Estimates, from a fitted model

For each compound: ML-estimated mean atomic volume [Å³ per atom]; ML-estimated Debye temperature [K]; ML-estimated ΔH_f [eV/atom]; ML-estimated bulk modulus [GPa]
SrMo₀.₈₅S₀.₁₅O₄: 14.38, 357, -2.63, 68
Ti₃Tb₆Gd₆BaH₂O₂₆: 13.16, 416, -3.52, 147
Bi₂Mn(SeO)₂: 20.4, 188, -1.01, 51
PbS₀.₃Se₀.₇: 27.9, 168, -0.50, 52
Na2CeF6: 13.70, 335, -3.58, 44.1
KCrBrO₃: 20.0, 205, -1.75, 17.8
CaBPd: 17.09, 314, -0.51, 91
CuMn3O4: 10.88, 423, -1.71, 138
Mg₃(PbSe)₂: 25.5, 194, -0.76, 41.9
BaPrGaO₄: 15.03, 386, -3.09, 114
triclinic CsPrTi₂O₆ (P1̄): 13.72, 427, -3.30, 104
Co₀.₉₈Ba₀.₀₂Ta₂O₅.₈₅N₀.₁: 11.48, 452, -2.69, 204
Pd(AsS2)2: 22.2, 190, -0.28, 18.1
Bi₂Se₂.₂₅S₀.₇₅: 27.6, 181, -0.30, 41.6
K₀.₅Cs₁.₅VAgS₄: 29.7, 166, -1.05, 18.4
LuGaO₃: 11.96, 462, -3.11, 187
Sr₂Pd₅Pb: 20.1, 206, -0.60, 84
orthorhombic CeGdS₃ (Pnma): 23.3, 284, -2.37, 81
GdBe3B4Rh7: 11.49, 434, -0.60, 229
Na₂Mn₃AgP₇O₂₂: 12.51, 442, -2.37, 66
NiAsPt: 13.81, 230, -0.34, 181
Eu₂Te₂W₂O₁₃: 14.02, 303, -2.31, 78
RbCo₂Se₀.₈S₁.₂: 20.3, 233, -0.70, 42.7
Cs₀.₇Na₀.₃C₄SO₃F₉: 14.55, 191, -1.70, 9.6